Estimates, from a fitted model

Cd₃Se₉SnTb₂Zn -> ML-estimated band gap: 1.77 electron volts
Just to confirm, the room-temperature ML-estimated forbidden gap of AgCl₆LuRb₂ is 5.60 eV.
fwiw the ML-estimated bandgap of Ba₂MgO₇Ti₂ (P4̄2₁m) is 4.1 eV
In contrast, ClRb₃S has an ML-estimated band gap of 3.53 electronvolts.